Machine-learning estimates

[ML-r2SCAN] ordered In0.25Ga0.75P [P-43m, cubic], (100) facet, from the bulk band edges: ionization potential = 5.09 eV
[ML-r2SCAN] SnAu8Ca2 [C2/m, monoclinic]: bulk modulus = 93 GPa
[ML-r²SCAN+rVV10] amorphous Bi65Zr20S15 oxide (remark: a learned potential made the glass): formation energy = -1.93 eV/atom
[ML-r2SCAN] Cu5LaSi3 [Pnma, orthorhombic]: bulk modulus = 124 GPa
[ML-r²SCAN+rVV10] ZnMnZrS4 [Imma], at 300 K: isotopically pure lattice thermal conductivity = 3.4 W/(m K)
[ML-r2SCAN] AlPd2Zr [Fm-3m, cubic]: plasma frequency = 4.69 eV
[ML-r2SCAN] Pd4NiCa [P-62m, hexagonal], (20-21) facet: adsorption energy of H2O by r2SCAN = -0.83 eV
[ML-r²SCAN+rVV10] ordered Mg0.75Hg0.25S [I-42m, tetragonal], (102) facet: ionization potential = 6.50 eV
[ML-HSE06] BaCu3O4 [R-3m]: electronic permittivity = 4.54
[ML-HSE06] Ag3TaSe2S2 [Cmm2], (110) surface, from the bulk band edges: ionization potential = 4.95 eV
[ML-HSE06] Ba2ThMoO12P2 [I4_1/amd, tetragonal]: estimated band gap = 4.91 eV
[ML-r2SCAN] GaAu2Dy2 [P4/mbm, tetragonal]: resistivity at 300 K = 52 μΩ cm
[ML-r²SCAN+rVV10] Zn2HgTl2I6 [P-1, triclinic]: mean lattice thermal conductivity with one isotope of each element at 300 K by the Boltzmann equation in r2SCAN = 0.240 W/(m K)
[ML-r2SCAN] Rh2MgGd2O7 [Pmmn, orthorhombic], (001) facet: surface energy = 1.61 J/m²
[ML-r2SCAN] Ga4PtCa5 [P4/mmm, tetragonal]: plasma frequency = 5.68 eV
[ML-r2SCAN] Pd2B/Si(110) contact, with interfacial Hf: interface energy = -0.10 J/m²
[ML-r²SCAN+rVV10] melt-quenched amorphous SiO2-La2O3-HfO2 (molar ratio 53.6:19:27.4) (remark: a learned potential made the glass): density = 5.32 g/cm³
[ML-r²SCAN+rVV10 with HSE06 band edges] R-3c AlF3(01-12)/I222 Ag2BaSnSe4(010) heterostructure: valence offset (film less substrate) = -6.89 eV
[ML-r2SCAN] IrO2/InGaAs2(001) contact: interface energy = -1.27 J/m²
[ML-r2SCAN] Zr4AlP3 [P6_3/mmc, hexagonal]: estimated band gap = 0.00 eV
[ML-r2SCAN] Co9La7 [P-6m2, hexagonal], (20-21) facet: work function = 2.75 eV
[ML-r²SCAN+rVV10] Pm-3m TaIr3(111) on P-3m1 Ni2In3(10-10), fit 4 (remark: this method failed a lab check): work of separation = 3.42 J/m²
[ML-r2SCAN] Nb4TaC4 [Cm, monoclinic], (100) facet: work function = 4.09 eV
[ML-r2SCAN] In2B3 [P21/m], (102) surface: surface energy = 0.63 J/m²